The numbers that follow are not calculations or measurements: all are machine-learned estimates of what the specified method would give. Some random noise has been added.

Method: surrogate r2SCAN; property: best-site segregation energy (interface minus semiconductor interior); structure: an extra F atom between lattice sites at the interface of Pt7Cu on Si (110) (remark: an idealized interface); value: -0.9 eV.
The entry for W (110) bonded to B-terminated Mo2B (001) with an amount of Zr equivalent to 0.33 ML in between (remark: this method has passed no lab check, and failed one on pairs that react) records the surrogate r2SCAN+rVV10 work of separation (relaxed, with the impurity staying on whichever surface gives the lower energy) as 2.8 J/m^2.
Surrogate r2SCAN | a film of Sb (0001) on Hf-terminated HfB2 (0001) with B at a dose of 2.9e14 cm^-2 at the interface (remark: not checked against measurements) | work of separation (relaxed, with the impurity staying on whichever surface gives the lower energy) | about 2.0 J/m^2
Using surrogate HSE06, we find that the binding energy of the complex for neutral defects (energy cost of separating the pair) for a molybdenum–lithium defect pair (Mo_{Al}–Liᵢ) in rhombohedral perovskite LaAlO₃ is 0.84 eV.
The predicted interface segregation energy (referenced to the dopant inside the semiconductor, negative if the best interface site attracts it) for the LaIr5/Si (111) heterointerface hosting Te substituting for Si (remark: an idealized interface), using surrogate r2SCAN, is about -1.5 eV.
Modelling magnesium incorporated on the germanium sublattice next to hafnium incorporated on the germanium sublattice in zinc-blende Si<sub>0.5</sub>Ge<sub>0.5</sub> (F-43m, alloy with ordered site occupancy) with surrogate HSE06, one finds that the E<sub>b</sub> (isolated defects minus complex) for neutral defects is 0.79 eV.
If surrogate HSE06 is used for interstitial B adjacent to a substitutional Ge impurity at the Al site (B_i–Ge_Al) in zinc-blende AlAs, the resulting association energy for neutral defects (energy cost of separating the pair) is about 1.17 eV.
The value we adopt for the surrogate r2SCAN dopant segregation energy (best interface site relative to the semiconductor interior, negative if the interface is preferred) of the Sb-on-Si substitution at the interface that Si (001) forms with HfH2 (remark: an idealized interface) is -0.47 eV.
If you need the interfacial work of separation (both surfaces relaxed, impurity retained by the one that binds it more strongly) for Ta (110) bonded to MoN (10-10) with C at 0.56 monolayer coverage in between (remark: not checked against measurements), surrogate r2SCAN gives 1.9 J/m^2.
